Machine-learning estimates for materials that may not exist (not simulated directly).

Calculations on 1L-MoSi2N4 on a NiSi2(110) electrode with ML-r2SCAN+rVV10 with HSE06 band edges (remark: this method failed a lab check) yield an n-type Schottky barrier of 0.93 eV.

With ML-HSE, we obtain for Sn2InLiO6 (space group Pbca, orthorhombic) an estimated band-gap energy of 3.43 eV.

Calculations on C13H17NO4 (space group P-1) with ML-r2SCAN, quasi-harmonic to first order yield a r²SCAN orientation-averaged coefficient of linear thermal expansion at 300 K of 23.2 ×10⁻⁶ K⁻¹.

Calculations on Cmcm Zr3AlN(010) on Immm Sr2PdO3(001) with ML-r2SCAN+rVV10 with HSE06 band edges (remark: this method failed a lab check) yield an n-type Schottky barrier of 0.46 eV.

Calculations on FeV2Ho3B3 (space group P4/mmm, tetragonal) with ML-PBEsol + SOC yield a room-temperature resistivity of 85 μΩ·cm.

With ML-r²SCAN, we obtain for AlLaCaO4 (space group Cmcm, orthorhombic) (temperature: 300 K) a lattice thermal conductivity κ_l in the absence of isotopic disorder of 7.4 W/m·K.

Calculations on the (001) surface plane of Zr2TiSrN4 (space group C2/m, monoclinic) with ML-r²SCAN yield a surface energy γ of 0.92 J/m².

Calculations on Hg2CdZnMg4S8 (space group Pmn2_1, orthorhombic) with ML-r²SCAN yield a bulk modulus K of 61 GPa.

With ML-r2SCAN+rVV10, we obtain for non-crystalline germanium-selenium-sulfur (8 at.% Ge, 49 at.% Se and 43 at.% S) (remark: a learned potential made the glass) a Young's modulus of 10.8 GPa.

With an ML model of the study of a defect (r2SCAN+rVV10, against HSE06's band edges), we obtain for substitutional antimony on the selenium site in Cd5Se4S (space group P3m1, trigonal) (remark: further charges may be stable) a ΔE_f of the defect at midgap under optimal growth conditions for its formation of 1.27 eV.

With ML-HSE, we obtain for interstitial Mo in Sc2Mo3O12 (space group Pbcn) (remark: further charges may be stable) a trap level E_t − E_v (1+/0) of 4.48 eV.

Calculations on Pd9Ti7 (space group I4/mmm, tetragonal) with ML-r²SCAN yield a mean linear CTE at 300 K of 11.0 ×10⁻⁶ K⁻¹.

With ML-r²SCAN, we obtain for Pd2Si/Ga2AsP(001) a specific interface energy γ_i of 1.06 J/m².

Calculations on the (110) surface of Mn6InCo9Cu3Si18 (space group I-4) with ML-r²SCAN yield a r²SCAN adsorption energy of H of -0.40 eV.

With ML-r²SCAN, we obtain for an amorphous SiO2/HfO2 stack with an oxide layer whose cations are 75% promethium and 25% magnesium (remark: a learned potential made the glass; this method failed a lab check; the HfO2 is largely crystalline) a threshold voltage shift of -0.521 V.

Calculations on TaNi3/InGaP2(110) with ML-r2SCAN with HSE06 band edges (remark: this method failed a lab check) yield an n-type Schottky barrier of 0.81 eV.